Estimated by a model fitted to DFT

Q: What does estimated HSE06 give for As on Si's site next to interstitial vanadium (V, which isn't a vacancy) in 3C-SiC (F-43m)?
A: The complex binding energy (energy released on pairing) for neutral defects is 0.52 eV.

Q: What does ML-HSE06 give for a nearest-neighbor pair of a K interstitial and Li at a Ga site in wurtzite GaN?
A: The pair binding energy (Li_Ga(-1) + K_i(+1) → Li_Ga–K_i(0)) is 1.21 eV.

Task: estimate the ML-estimated r2SCAN result for Fe on interstitial sites carrying total charge 0 in InGaAs2 (P-4m2) (ordered zinc-blende).
Answer: long-range migration barrier 0.35 eV

Q: What does ML-predicted HSE06 give for Ta on Hf's site next to Te on O's site in monoclinic HfO2?
A: The equilibrium binding energy at mid-gap is 0.4 eV.

Q: What does estimated HSE06 give for a complex of a vacancy left by a missing O atom and B on the Al sublattice at nearest-neighbour separation in α-Al2O3?
A: The binding energy (attraction positive) for B_Al(0) + v_O(+1) → B_Al–v_O(+1) is 0.8 eV.

Task: estimate the surrogate HSE06 result for a nearest-neighbor pair of interstitial sodium and an extra, interstitial cobalt atom in Si-I.
Answer: defect-pair binding energy for Co_i(0) + Na_i(+1) + e⁻ → Co_i–Na_i(0) 0.23 eV

Task: estimate the estimated HSE06 result for a nearest-neighbor pair of substitutional silicon on the oxygen sublattice and germanium substituting for gallium in β-Ga2O3.
Answer: Fermi-level-dependent binding energy at the conduction band's bottom 1.6 eV

Task: estimate the surrogate r2SCAN result for P substituting O and migrating via a O vacancy carrying total charge -1 in SiO2 (P3221) (α-quartz).
Answer: migration enthalpy 4.73 eV